Estimates for ideal, clean interfaces

| Formula | Functional | Remark | Work of separation [J/m²] |
|---|---|---|---|
| I4/mcm Zr2Ni(110) on P63/mmc Be(0001) | surrogate r2SCAN+rVV10 | - | 3.34 |
| cerium (001)–nickel disilicide (110) interface | surrogate r2SCAN+rVV10 | this method has passed no lab check, and failed one on pairs that react | 3.32 |
| α-MoGe2 (100) on a cubic YMg (100) substrate | surrogate r2SCAN+rVV10 | - | 3.07 |
| NaTl-type LiGa (111) on a tetragonal zirconium monosulfide (001) substrate | surrogate r2SCAN+rVV10 | - | 0.66 |
| monoclinic tantalum diantimonide (10-1) on a bcc vanadium (100) substrate | surrogate r2SCAN+rVV10 | - | 2.97 |
| MAX-phase Ti2GaN (0001) on a fcc cobalt (111) substrate | surrogate r2SCAN+rVV10 | - | 5.31 |
| hexagonal BaAg5 (10-10) on a D022 NbGa3 (101) substrate | surrogate r2SCAN+rVV10 | - | 2.01 |
| tetragonal TiAlN2 (001) [rock salt (100)] on a bcc lithium (100) substrate | surrogate r2SCAN+rVV10 | - | 1.36 |
| hexagonal dysprosium (10-10) on a tetragonal barium orthostannate (001) substrate | surrogate r2SCAN+rVV10 | this method failed a lab check: work of separation | 1.42 |
| hexagonal ruthenium (10-11) on a trigonal Ti6O (0001) substrate | surrogate r2SCAN+rVV10 | - | 6.35 |
| tetragonal Zr5Te4 (100) on a rhombohedral RbErO2 (10-14) substrate | surrogate r2SCAN+rVV10 | this method failed a lab check: work of separation | 0.52 |
| hexagonal LiPd (0001) on a fcc thorium (111) substrate | surrogate r2SCAN+rVV10 | - | 3.42 |
| CsCl-type YbIn (111) on a bcc tantalum (110) substrate | surrogate r2SCAN+rVV10 | - | 2.74 |
| trigonal tantalum hemicarbide (01-11) on an orthorhombic copper germanium telluride (010) substrate | surrogate r2SCAN+rVV10 | - | 1.88 |
| trirutile magnesium antimonate (001) on a tetragonal InGaSb2 (100) [zincblende (110)] substrate | surrogate r2SCAN+rVV10 | - | 1.39 |
| cubic lithium sulfide (110) on a rhombohedral KYS2 (10-14) substrate | surrogate r2SCAN+rVV10 | - | 0.75 |
| rhombohedral Bi3Se4 (0001) on a rhombohedral RbDyS2 (11-20) substrate | surrogate r2SCAN+rVV10 | this method failed a lab check: work of separation | 0.41 |
| cubic lithium telluride (110) on a monoclinic Lu2WO6 (001) substrate | surrogate r2SCAN+rVV10 | - | 0.82 |
| hexagonal pentatitanium trisilicide (10-11) on a trigonal tantalum hemicarbide (01-11) substrate | surrogate r2SCAN+rVV10 | - | 3.79 |
| P63/mmc PdTe(10-10) on Fm-3m NbC(100) | surrogate r2SCAN+rVV10 | - | 0.87 |
| monoclinic Ti8Se3 (001) on a tetragonal Ta2Ni (110) substrate | surrogate r2SCAN+rVV10 | - | 3.92 |
| orthorhombic CaTi2O4 (021) on a tetragonal niobium arsenide (001) substrate | surrogate r2SCAN+rVV10 | - | 3.27 |
| Fm-3m Pb(111) on Pmmn Cu3Ge(001) | surrogate r2SCAN+rVV10 | - | 1.56 |
| cubic barium oxide (100) on a cubic magnesium sulfide (100) substrate | surrogate r2SCAN+rVV10 | - | 0.4 |
| cubic HoTl (110) on a tetragonal Hf2Ge (112) substrate | surrogate r2SCAN+rVV10 | - | 2.7 |
| I4/mcm Ta2Ni(101) on Pm-3m RuAl(100) | surrogate r2SCAN+rVV10 | - | 6.54 |
| Pnnm CuSe2(101) on I41/amd ZrSiO4(110) | surrogate r2SCAN+rVV10 | this method failed a lab check: work of separation | 0.3 |
| fcc silver (110) on a fcc aluminum (100) substrate | surrogate r2SCAN+rVV10 | - | 2.09 |
| tin (100)–Si-ended trimolybdenum silicide (110) interface | surrogate r2SCAN+rVV10 | this method has passed no lab check, and failed one on pairs that react | 1.48 |
| cubic yttrium dihydride (110) on a 1:2 ordered perovskite barium magnesium niobate (11-20) substrate | surrogate r2SCAN+rVV10 | this method failed a lab check: work of separation | 1.54 |
| tetragonal molybdenum disilicide (101) on a hexagonal chromium aluminum carbide (0001) substrate | surrogate r2SCAN+rVV10 | - | 4.6 |
| R-3 BaSnF6(11-20) on I-42d CuAlS2(101) | surrogate r2SCAN+rVV10 | - | 0.89 |